Estimates, from a fitted model

For each compound: ML-estimated bandgap [electron volts]; ML-estimated Young's modulus [GPa]; ML-estimated ΔH_f [eV per atom]
RbAlSiS4: 4.34 30.2 -1.32
CsNb5Pb2O15 (space group #7): 3.20 134 -2.56
Cr0.1Re0.9O2: 0.68 271 -1.65
InP0.78Sb0.22: 0.90 76 -0.28
Sr7Ti2Cd3Te3O23: 3.64 148 -2.50
Tl2InLaSe4: 1.65 43.2 -1.06
BaSiAg2S4: 2.40 48.6 -1.06
CuInFeS3: 1.41 66 -0.61
Sb2S0.23Se2.77 (space group #62): 1.17 34.7 -0.25
MoWN4: 1.58 162 -0.19
CsMg4Al5Te12: 2.57 32.9 -0.85
Mn2WTiO7 (space group #4): 2.09 150 -2.49
Sr2BeRuO6: 0.99 151 -2.38
Na0.89K0.11Ag2AsS4: 2.40 33.5 -0.40
Rb6SnO4(CrO4): 2.22 37.9 -1.87
In0.99Al0.01Se: 1.32 37.9 -0.61